{"compound": "Gd2MgTiO6", "space_group": "P2_1/c", "method": "ML-r²SCAN", "highest polar LO phonon frequency [cm-1]": 706}